1. Sb (R-3m, No. 166), dilute limit of As doping: ML-r2SCAN+rVV10 heat of solution from its element 0.11 eV
2. Cu2CdSnSe2S2 (C2), interstitial H, in the growth that favours it most: ML-r2SCAN with HSE06 band edges (remark: further charges may be stable) formation energy with Fermi level in mid gap 1.29 eV
3. junction between SnGe (Ge fraction 0.3125) and SiGe (Ge fraction 0.5) grown on Si(001): ML-HSE06 with spin–orbit coupling (remark: this method failed a lab check) electron barrier from the first layer into the second 0.06 eV
4. CsErTa6Cl18 (P-31c, No. 163): ML-r2SCAN+rVV10 electron effective mass 10.8 electron masses